Surrogate-model predictions

The first-neighbour pair formed by P substituting for Ti and F occupying one O site in anatase TiO2 (I41/amd) was studied in ML-predicted HSE06, where its binding energy (positive if they attract) (F_O(+1) + P_Ti(-1) → F_O–P_Ti(0)) equals 0.28 eV.